Within ML-r2SCAN with HSE06's shift, Nb16.5Hf14.1O69.4 glass (remark: a learned potential made the glass; this method failed a lab check) is found to have an estimated Tauc-plot optical bandgap of 4.3 eV.
Within ML-r2SCAN with HSE06 band edges, V(Mg) in Cu2Mg2Ca3As4 (No. 164) (remark: further charges may be stable) is found to have a transition level ε(0/−1) measured from the VBM of 0.0 eV.